At the ML-r²SCAN level, the (001) surface of NiGaInSe4 (space group P4) shows an IP of 5.4 eV. According to ML-r²SCAN, the (001) surface of C17H19ClO (space group P-1) has an IP of 5.1 eV. At the ML-r²SCAN level, the (1 0 0) surface plane of Cu₃NbS₄ (space group P-43m) shows an IP of 4.7 eV. According to ML-r2SCAN+U+rVV10, the (110) surface of BAg2I4 (space group I-42m) has an IP of 6.0 eV. At the ML-r²SCAN level, the (101) surface of K3Cd2F7 (space group I4/mmm) shows an IP of 6.4 eV. At the ML-r2SCAN+rVV10 level, the (1 0 -1) surface plane of Hf₂O(AsO₄)₂ (space group C2/m) shows an IP of 7.6 eV. According to ML-r2SCAN+rVV10, the (1 0 0) surface plane of ZnSe₂ (space group Pa-3) has an IP of 5.1 eV. At the ML-r2SCAN+D4 level, the (0 0 1) surface plane of EuAg₂SnS₄ (space group I222) shows an IP of 4.7 eV. According to ML-r²SCAN, the (0 1 1) surface plane of GaMo₃O₆ (space group P1) has an IP of 4.5 eV. At the ML-r2SCAN+U level, the (1 0 -2) surface plane of K₃Ba₄CuAg₄O₁₂ (space group C2/c) shows an IP of 3.9 eV. According to ML-r2SCAN+rVV10, the (1 1 0) surface plane of Ce₄PtBr₄N₂F₆ (space group C2/c) has an IP of 5.5 eV. At the ML-r2SCAN+rVV10 level, the (3 3 -1) surface plane of AgSbSeS (space group Cc) shows an IP of 5.3 eV. According to ML-r2SCAN+rVV10, the (1 0 0) surface plane of Zn₄Be₃Si₃O₁₃ (space group P-43n) has an IP of 7.0 eV. According to ML-r²SCAN, the (1 0 0) surface plane of Rb₂ZnSiTe₄ (space group Cm) has an IP of 4.6 eV. According to ML-r²SCAN, the (1 0 0) surface plane of VZnAsO₆ (space group P2₁/c) has an IP of 8.2 eV. According to ML-r2SCAN+rVV10, the (0 1 0) surface plane of Fr₅Sr₃PtBi₃ (space group Pmn2₁) has an IP of 2.0 eV.